CaLa₄Mo₂O₁₂ (calcium lanthanum molybdenum oxide) [C2/m, No. 12] by ML-r2SCAN+U -> E_f -3.18 eV atom⁻¹